Estimates for ideal, clean interfaces

ML-predicted r2SCAN+rVV10 gives rhombohedral RbLuS2(10-14) covered by orthorhombic P2O5(100) an interfacial work of separation of 0.38 J m⁻².

ML-predicted r2SCAN+rVV10 predicts that orthorhombic TlF3(010) covered by hexagonal Pt2Ge(11-21) (remark: this method failed a lab check: work of separation) has an interfacial work of separation of 1.07 J m⁻².

ML-predicted r2SCAN+rVV10 predicts that Fm-3m Au(111) on Pnma SrH2(001) (remark: this method failed a lab check: work of separation) has an interfacial work of separation of 1.12 J m⁻².

ML-predicted r2SCAN+rVV10 gives P4/mmm NbIr(110) on I4/mmm TiGa3(101) an interfacial work of separation of 3.91 J m⁻².

ML-predicted r2SCAN+rVV10 predicts that rhombohedral Al2O3(01-12) covered by rhombohedral KPrTe2(0001) has an interfacial work of separation of 0.37 J m⁻².

ML-predicted r2SCAN+rVV10 predicts that orthorhombic GeS(100) covered by rhombohedral As(0001) (remark: this method failed a lab check: work of separation) has an interfacial work of separation of 0.35 J m⁻².

ML-predicted r2SCAN+rVV10 gives trigonal Ta2C(01-11) covered by cubic ZrRh3(110) an interfacial work of separation of 4.96 J m⁻².

ML-predicted r2SCAN+rVV10 gives CsCl-type NdZn(110) covered by cubic MgAg(110) an interfacial work of separation of 1.82 J m⁻².